ordered Sc0.25Ga0.75N (Cm, #8), Fe incorporated on the Ga sublattice, in the growth that favours it most by ML-r²SCAN with HSE06 band edges (remark: further charges may be stable) → formation energy for E_F in the middle of the band gap 0.98 eV
Zn9Te6S2O (Pn-3, #201) by ML-r²SCAN and r²SCAN+rVV10 → clamped-ion dielectric permittivity ε(∞) 7.92
HfCs2Si3S9 (P6_3/m, #176) by ML-hybrid DFT (HSE06) (remark: without LO-TO splitting) → top zone-centre optical mode 629 cm^-1
LaRbO2 (R-3m, #166), at 300 K by ML-r²SCAN+rVV10 → monoisotopic lattice thermal conductivity 4.7 W/(m K)
antimonene monolayer on a Ca2N electrode by ML-r²SCAN+rVV10 with HSE06 band edges (remark: this method failed a lab check) → φ_Bn 0.63 eV
HfO2 covered by largely disordered CaNb, with 7 O/nm² at the interface by ML-DFT (r2SCAN) (remark: a learned potential made the glass) → W_sep (unrelaxed) 3.19 J m⁻²
amorphous SiO2/HfO2 with an oxide layer of 50% Dy and 50% Lu, at 10.9×10¹⁴ cations/cm² by ML-DFT (r2SCAN) (remark: a learned potential made the glass; this method failed a lab check; the HfO2 is largely crystalline) → gate threshold voltage shift -0.309 V
silicon aluminum tantalum oxide glass (Al/(Si+Al+Ta) = 0.47, Ta/(Si+Al+Ta) = 0.05) by an ML model of a learned potential → mass density 2.75 g/cm3
Ge2OC2 (Cmc2_1, #36), Ge on the C site by ML-r²SCAN with HSE06 band edges (remark: further charges may be stable) → charge-state transition level (0/-1) referenced to the VBM 2.39 eV
amorphous Te69B31 oxide by ML-r²SCAN+rVV10 (remark: a learned potential made the glass) → formation energy E_f -1.43 eV/atom
In0.375Al0.4375Ga0.1875As–In0.6875Ga0.3125As0.6875P0.3125 heterointerface on InP(110) by ML-HSE06 + spin-orbit coupling (remark: this method failed a lab check) → valence band discontinuity ΔE_v (positive if higher in In0.375Al0.4375Ga0.1875As) -0.09 eV
V (Im-3m), (100) surface by ML-r²SCAN+D4 → E_vac − E_F 3.71 eV